Rough figures, taken from calculations and perturbed at random

Compound & System & Theory & (+/0) defect level above the top of the valence band [eV] \\
\hline
m-HfO$_{2}$ & Li$_{i}$-Sc$_{Hf}$ pair & approximate hybrid DFT (HSE06) & 0.46 \\